Estimated by a model fitted to DFT

BeO (P63mc), +3 state of Cl_O bound to a nearest-neighbour O vacancy, wurtzite | ML-predicted r2SCAN | migration barrier 2.62 eV